Estimates, from a fitted model

# ML-estimated band gap [electron volts]; ML-estimated highest zone-centre phonon frequency [cm⁻¹]
Mg₂Ge₀.₆₉Si₀.₃₁, 0.71 278
SrSbS₃, 1.97 352
GdFeGe₂O₇, 2.69 887
TaRbC₂S₇ [Cmcm], 2.34 1164
lanthanum bismuth selenide (La₁.₈₁Bi₀.₁₉Se₃) [C2/m], 1.36 200
ScPS₄, 2.52 608
Zr₁.₅Ti₁.₅K₂Dy₂O₁₀, 3.49 806
NaInS₂O₆, 4.82 1107
Sr₂GeS₄ [P2₁/m], 3.17 426
HfTeO, 1.23 538
BaCl₀.₆₆F₁.₃₄, 8.18 295
Na₆Al₂SnPdS₁₀, 2.15 491
K₀.₉₂Rb₀.₀₈CuBi₂S₄, 0.83 293
Ba4.75Sr0.25Sb4 [Cmce], 0.63 157
SrPTe₃, 1.60 393
potassium bismuth chloride (K₃Bi₂Cl₉) [P3̄m1], 3.07 280
AgRhO1.92S0.08, 1.64 637
NdSCl [P4/nmm], 2.81 292
Pb₅O₈W, 3.04 805
Sr₂NiTe₀.₉₅W₀.₀₅O₆, 3.76 769
Pb₀.₉₆Pd₀.₀₄O₀.₅₅Se₀.₃₅S₀.₁ [Fm3̄m], 0.90 382
CrGeSe3, 0.99 347
Na₂AgSbS₃ [P2₁/c], 2.12 335
strontium gallium arsenide (SrGa₂As₂), 0.74 260